Estimates, from a fitted model

ML-estimated Debye characteristic temperature [K]:
Ag4Ba2O8Y is 290
Pt3Zn2 is 292
LaRu2Sn is 256
LaSb2Rh2 is 250
Co3.63Mo9.37 is 416
BaAg2Ge0.9Sn0.1Se3S (P1) is 176
Nb4Ni3Te16 is 180
Ga2Ir2Sr is 231
Ir2Si2Sr is 329
Nb0.5Ta0.5TiZr is 192
CoIr2O9Sr3 is 326
Bi2IrPd (P63/mmc, No. 194) is 176
RuAg3 (Fm-3m) is 243
Zr5Ge1.3Ru1.7 (P63/mcm, No. 193) is 305
SrNi3P is 295
V0.31Ta0.69 (Im-3m, No. 229) is 261
FePd2Te1.8Se0.2 is 186
Sn4Pt2O is 192
Bi2Y is 167
As2Ba2CuGe2O2 is 260
Cd3Sb1.99Te0.01 is 147
As2Er5Ge2 is 271
Pd2SiTb (Pnma, No. 62) is 281
Ba0.98Ca0.02MnAsF is 268